Properties predicted by machine learning for materials that may not exist:

SrBa2C5 (#6), boron incorporated on the carbon sublattice (B_C)
functional: ML-r2SCAN with HSE06 band edges
remark: further charges may be stable
(0/1−) charge transition level above the VBM: 0.60 eV